K4Cu2Te2S (I-42m) by ML-r²SCAN → electron effective mass 0.37 m_e
In0.5625Ga0.4375As0.9375P0.0625/Al0.5Ga0.5As0.375Sb0.625 heterojunction on a (110) Si0.95Ge0.05 substrate by ML-HSE06 + spin-orbit coupling (remark: this method failed a lab check) → VBO (In0.5625Ga0.4375As0.9375P0.0625 − Al0.5Ga0.5As0.375Sb0.625) -0.39 eV
Fe61Co21B18 metallic glass by ML-r²SCAN (remark: a learned potential made the glass; the modulus is about 15% above a fully relaxed glass's) → Young's modulus (Y) 172 GPa
a-Se62As19S19 by ML-r²SCAN+D3 (remark: a learned potential made the glass) → energy of formation per atom 0.04 eV atom⁻¹
triclinic Zn2SeSO8 (100) (P1), from the bulk band edges by ML-HSE → VBM depth below vacuum 9.48 eV
monoclinic Rb3Sc2AcS6 (C2/m) by ML-r²SCAN+rVV10 → ΔE_f -2.05 eV atom⁻¹
RuGa2(001) [Fddd] with a NaYS2(0001) [R-3m] overlayer by ML-r²SCAN+rVV10 with HSE06 band edges → VBO (NaYS2 − RuGa2) -1.66 eV
P21/m ZrTe3(001) on I4/m Zr5Te4(110) by ML-r²SCAN+rVV10 (remark: this method failed a lab check) → ideal work of separation 0.74 J/m2
Co60Ir17Y13Si10 metallic glass by ML-r²SCAN (remark: a learned potential made the glass) → ΔE_form -0.15 eV atom⁻¹
C7H16B9N (Cc), (100) surface, from the bulk band edges by ML-r²SCAN → VBM depth below vacuum 5.60 eV
monoclinic Ta2Nb3Se4 (10-1) (C2/m) by ML-r²SCAN → surface energy γ 0.58 J/m2
monoclinic LiCa6Mn4P7 (010) (P2_1) by ML-r²SCAN+rVV10 → VBM depth below vacuum 3.15 eV
Ni2MoO5 (Cc) by ML-r²SCAN+U → K_0 146 GPa
Sr5Ir2O9 (P321) by ML-r²SCAN → effective mass (holes) 5.9 m_e
amorphous Hf59Zr31Ta10 oxide by ML-r²SCAN+rVV10 (remark: a learned potential made the glass) → mass density ρ_m 8.15 g/cm3
trigonal Ag2P2S6 (0001) (P-3m1) by ML-r²SCAN+rVV10 → VBM depth below vacuum 5.90 eV
monoclinic BeCdCu4Si2Te6Se2 (P2_1/m) by ML-r²SCAN → r2SCAN electronic dielectric constant 9.8
FrAlH4 (I41/amd) by ML-r²SCAN → ΔE_f -0.26 eV atom⁻¹
orthorhombic germanium monoxide (Pca2_1), point defect Al_{Ge} by ML-HSE (remark: further charges may be stable) → (0/-1) defect level above the top of the valence band 1.42 eV
PbY2ZrO6 (C2) by ML-HSE → predicted VBM–CBM gap 4.06 eV
a-C70O30 (mass density 1.743 g cm⁻³) by ML-r²SCAN+rVV10 (remark: a learned potential made the glass) → Young's modulus (Y) 84 GPa
Al0.5In0.5As/AlSb0.6875As0.3125 heterojunction on a (001) GaSb substrate by ML-HSE06 + spin-orbit coupling (remark: this method failed a lab check) → CBO (AlAs0.3125Sb0.6875 − In0.5Al0.5As) 0.58 eV
tetragonal YRh4Ge6 (I-42m) by ML-r²SCAN → intraband plasma frequency 2.92 eV
rhombohedral Na3VO3S (R3c) by ML-r²SCAN → static ε_r 6.9